solid solution of calcium in copper at a temperature of 700 K; ML-r2SCAN meta-GGA; free energy of segregation to grain boundaries -1.35 eV
Sc₆Ni₂Hg (Immm); ML-r2SCAN meta-GGA; predicted band gap 0.00 eV
(21-31)-oriented CaRh₂Mn₃ surface (P6/mmm); ML-DFT (PBEsol); work function 3.85 eV
amorphous SiO2/HfO2 with an oxide layer of 50% Ho and 50% Pr; ML-r2SCAN meta-GGA (remark: a learned potential made the glass; this method failed a lab check; the HfO2 is largely crystalline); threshold shift -0.489 V
Ca₂B₂O₅ (P-1), at 300 K; ML-r2SCAN meta-GGA; isotopically pure lattice thermal conductivity 4.0 W/(m K)
Ba₂Sr₁₄Al₇Ga₁₆Ge (P-3m1); ML-r2SCAN meta-GGA; shear modulus 29.1 GPa
Sc₂O₃ (P2₁/c), N atom occupying an O lattice site (N(O)), in the growth that favours it most; ML-r2SCAN with HSE06 band edges (remark: further charges may be stable); formation energy with Fermi level in mid gap 1.50 eV
Ba₂LaInSe₄ (P2/m); ML-HSE06 hybrid DFT; predicted band gap 0.53 eV
Ba2Zr7O16 (R-3); ML-r2SCAN+rVV10; bulk modulus 187 GPa
SiGe–amorphous Ti₀.₉Mg₀.₁O₁.₉ interface; ML-r2SCAN with hybrid band edges (remark: a learned potential made the glass; this method failed a lab check); electron barrier 0.53 eV
HfGe₃BN₃ (R3m); ML-r2SCAN meta-GGA; bulk modulus 117 GPa
Ti₆Al₂₃Si (Fm-3m); ML-r2SCAN meta-GGA; predicted band gap 0.00 eV
BaZn(CO₃)F₂ (P6₃/m); ML-r2SCAN meta-GGA; mean lattice thermal conductivity with one isotope of each element at 300 K by the Boltzmann equation in r2SCAN 1.87 W/(m K)
Bi₂CF₂ (P-3m1); ML-r2SCAN meta-GGA; mean electron effective mass 0.28 m_e
In₂AlN₃ (Cmc2₁); ML-r2SCAN meta-GGA (remark: without LO-TO splitting); highest zone-center phonon frequency 700 cm-1
ThNi₂(10-10) on a TiS₂(0001) substrate; ML-r2SCAN+rVV10 with HSE06 band edges (remark: this method failed a lab check); electron barrier 0.24 eV